Values estimated by a neural network for possibly hypothetical materials:

| compound | space group | case | functional | remark | transition level above valence band (0/-1) [eV] |
|---|---|---|---|---|---|
| Ba<sub>7</sub>ZrB<sub>6</sub>O<sub>18</sub> | R-3 | substitutional N on the O site (N<sub>O</sub>) | ML-r2SCAN with HSE06 band edges | further charges may be stable | 2.14 |